The numbers that follow are not calculations or measurements: all are machine-learned estimates of what the specified method would give. Some random noise has been added.

With ML-predicted HSE06, the association energy (energy released on pairing, with all species neutral) for an extra F atom between lattice sites in the first coordination shell of one Mn atom in place of a host Al atom in zinc-blende AlAs is 0.71 eV.
Our ML-predicted HSE06 estimate of the defect-defect binding energy for the Zr_i defect in the first coordination shell of an interstitial F atom in crystalline InGaZnO4, with Ga and Zn ordered in rows (remark: all defects neutral) is 4.12 eV.
ML-predicted HSE06 defect-defect binding energy for a defect pair in polar orthorhombic HfO2 with one C atom in place of a host Hf atom next to interstitial Cu (remark: all defects neutral): 2.6 eV.
In the case of substitutional Si on the W site adjacent to the H adatom in monolayer WSe2, the neutral complex binding energy from ML-predicted HSE06 is about 1.8 eV.
We report the ML-predicted HSE06 defect-defect binding energy for a pair of adjacent defects in monoclinic HfO2 comprising one P atom in place of a host O atom and one S atom in place of a host O atom (remark: all defects neutral) as 1.13 eV.
We report the ML-predicted HSE06 defect binding energy (pair and separate parts all uncharged, positive means bound) for an extra Sc atom between lattice sites directly beside a single Co interstitial in C as 5.1 eV.
